Estimates from a network trained on simulations for real and hypothetical materials

Formula; Symmetry; Case; Theory; Remark; Result
PtPdIr2Sn5Pr; R-3m, No. 166; -; ML-r2SCAN meta-GGA; -; absorption cross section per particle volume (C_abs/V) for a small sphere immersed in water, 700 to 1350 nm 6.1 μm²/μm³
ZnLa2; P-3m1, No. 164; -; ML-r²SCAN+rVV10; -; imaginary part of the interband dielectric function at 0.75 eV 50
NiGa2Ti6B24; P-31m, No. 162; neutral vacancy on the Ni sublattice, Ni-rich regime; ML-r2SCAN meta-GGA; -; change in total magnetic moment 0.0 μ_B
P42/mnm ZnF2(101) on R-3 MgPdF6(01-12); -; -; ML-r²SCAN+rVV10; -; dipole-induced potential shift at the interface -0.6 eV
SbMnBiO4; P4122, No. 91; -; ML-r²SCAN+U; -; electron density-of-states effective mass 1.2 m0
BaTaO2(VO4); P21/c; -; ML-r²SCAN with spin–orbit coupling; -; spin splitting ΔEVB 0.0 meV
Ba2CoGaO5; Pmn21; -; ML-r²SCAN+U shifted to the HSE06 gap; -; refractive index along the c axis at 589 nm 2.0
InF2; C2/c; -; ML-r2SCAN meta-GGA; -; valence-band density-of-states effective mass 1.9 m0
K2PbS2O6; R-3m, No. 166; -; ML-r²SCAN shifted to the HSE06 gap; -; predicted optical absorption onset relative to Eg 0.34 eV
carborundum; P3m1, No. 156; C self-interstitial, optimal growth conditions for forming the defect; ML-r²SCAN with HSE06 band edges; further charges may be stable; formation energy in the +1 charge state with the Fermi level at the valence band maximum 4.8 eV
Fe6B5O15F3; P63/m, No. 176; -; ML-r2SCAN meta-GGA; -; total IR intensity 28368 km/mol
Ag(001) on B2O3(01−11) (trigonal boria structure); -; -; ML-r²SCAN+rVV10; this method failed a lab check; Wad (capped at 2γ_metal) 0.35 J/m2
PdY11Sr; C2/m, No. 12; -; ML-r2SCAN meta-GGA; -; ρλ along the worst axis 58 ×10⁻¹⁶ Ω m²
CaVO5Rh; P212121, No. 19; -; ML-r²SCAN+U; -; universal elastic anisotropy index 0.9
In6Ni2Mo; C2/m, No. 12; -; ML-r2SCAN meta-GGA; -; maximum plasma energy ħω_p 3.8 eV
YSiO3; R-3, No. 148; -; ML-r²SCAN+U and HSE06; -; total IR intensity 4862 km/mol